| Formula | Symmetry | Method | Remark | Result |
|---|---|---|---|---|
| CaPb2Pd2 | I4/mmm, No. 139 | ML-DFT (r2SCAN) | - | L* 76.6 |
| HfMn2Nb9Se16Te4 | R-3m, No. 166 | ML-DFT (r2SCAN) | - | cohesive energy including spin-orbit coupling 4.62 eV per atom |
| a-Ca33.1B13.5O53.4 | - | ML-r2SCAN with HSE06's shift | a learned potential made the glass; this method failed a lab check | index of refraction at 633 nm 1.749 |
| Ba3O23PbV6Zn3 | R-3m, No. 166 | ML-DFT (r2SCAN) | - | energy offset of the second conduction band from the first 0.09 eV |